Estimated by a model fitted to DFT

## Fm-3m Pt(110) on P4/mmm K2PdCl4(001)
ML-r2SCAN+rVV10 results
remark: this method failed a lab check: work of separation
separation work: 0.84 J m⁻²

## NdRhO3(001)/orthorhombic BaTiO3(010) interface
ML-r2SCAN+rVV10 results
separation work: 2.61 J m⁻²

## Sn(110)/YMg(111) interface
ML-r2SCAN+rVV10 results
separation work: 2.56 J m⁻²

## Imm2 Cu2SnTe3(010) on Pnma PdGe(011)
ML-r2SCAN+rVV10 results
separation work: 1.08 J m⁻²

## TiSe(10-10)/Xe(100) interface
ML-r2SCAN+rVV10 results
remark: this method failed a lab check: work of separation
separation work: 0.14 J m⁻²

## P-4m2 Ga2AsP(001) [zincblende (100)] on Cmcm AgCuS(010)
ML-r2SCAN+rVV10 results
separation work: 1.19 J m⁻²

## TaAs(101)/Ti5Si4(100) interface
ML-r2SCAN+rVV10 results
separation work: 3.47 J m⁻²

## LuRh2(100)/FePt(100) interface
ML-r2SCAN+rVV10 results
separation work: 3.88 J m⁻²

## Ti2GaC(0001)/MgB2(10-10) interface
ML-r2SCAN+rVV10 results
separation work: 5.69 J m⁻²

## Ta2C(0001)/HoTl(110) interface
ML-r2SCAN+rVV10 results
separation work: 3.27 J m⁻²

## ThP(100)/TlF(100) interface
ML-r2SCAN+rVV10 results
remark: this method failed a lab check: work of separation
separation work: 0.55 J m⁻²

## Ni(001)/Ti-terminated Ti5Si3(0001) interface
ML-r2SCAN+rVV10 results
remark: this method has passed no lab check, and failed one on pairs that react
ideal work of separation (W_sep): 4.77 J m⁻²

## InGaP2(112) [zincblende (110)]/LaScO3(100) interface
ML-r2SCAN+rVV10 results
separation work: 1.37 J m⁻²

## AlB2-type YSi2(10-11)/Ni2In3(0001) interface
ML-r2SCAN+rVV10 results
separation work: 1.72 J m⁻²

## Pm-3n Mo3Ge(100) on Fm-3m AgCl(100)
ML-r2SCAN+rVV10 results
remark: this method failed a lab check: work of separation
separation work: 1.99 J m⁻²

## ThRh3(110)/Sn(100) interface
ML-r2SCAN+rVV10 results
separation work: 3.65 J m⁻²

## Pm-3m Ca3SnO(110) on F-43m AgI(110)
ML-r2SCAN+rVV10 results
separation work: 1.57 J m⁻²

## Fd-3m LaNi2(110) on Fd-3m Y2Ti2O7(110)
ML-r2SCAN+rVV10 results
remark: this method failed a lab check: work of separation
separation work: 1.51 J m⁻²

## Zn(0001)/SiO2(100) [P4_12_12] interface
ML-r2SCAN+rVV10 results
remark: this method failed a lab check: work of separation
separation work: 1.42 J m⁻²

## ScB2(10-11)/SrS(100) interface
ML-r2SCAN+rVV10 results
remark: this method failed a lab check: work of separation
separation work: 0.9 J m⁻²

## Os(0001)/NaTaO3(001) interface
ML-r2SCAN+rVV10 results
remark: this method failed a lab check: a work of adhesion's change between two substrates
ideal work of separation (W_sep): 1.14 J m⁻²

## P63/mmc Ti(10-10) on Pm-3m MgAu(100)
ML-r2SCAN+rVV10 results
separation work: 3.29 J m⁻²

## ZrSi(001)/AlGaN2(010) [wurtzite (10-10)] interface
ML-r2SCAN+rVV10 results
remark: this method failed a lab check: work of separation
separation work: 2.79 J m⁻²

## FePt(100)/WB(001) interface
ML-r2SCAN+rVV10 results
separation work: 4.82 J m⁻²